| compound | theory | remark | static k value |
|---|---|---|---|
| amorphous silicon zirconium oxynitride (Zr/(Si+Zr) = 0.25, N/(N+O) = 0.38) | ML-r2SCAN | a learned potential made the glass | 9 |
| amorphous bismuth boron oxynitride (B/(Bi+B) = 0.31, N/(N+O) = 0.21) | ML-r2SCAN | a learned potential made the glass | 23 |
| amorphous Y$_{0.54}$Ba$_{0.46}$O$_{1.27}$ | ML-r2SCAN | a learned potential made the glass | 17 |
| amorphous Zn$_{0.47}$Ga$_{0.2}$Hf$_{0.2}$In$_{0.13}$O$_{1.365}$ | ML-r2SCAN | a learned potential made the glass | 15 |
| amorphous Ta$_{0.21}$Si$_{0.79}$ (2.289 g/cm3) | ML-r2SCAN | a learned potential made the glass | 19 |
| amorphous In$_{0.59}$Hf$_{0.26}$Ti$_{0.15}$O$_{1.705}$ | ML-r2SCAN | a learned potential made the glass | 19 |
| amorphous Ge$_{0.27}$Sb$_{0.28}$Te$_{0.31}$Se$_{0.14}$ | ML-r2SCAN | a learned potential made the glass | 35 |
| amorphous Ti$_{0.69}$Si$_{0.31}$O$_2$ | ML-r2SCAN | a learned potential made the glass | 15 |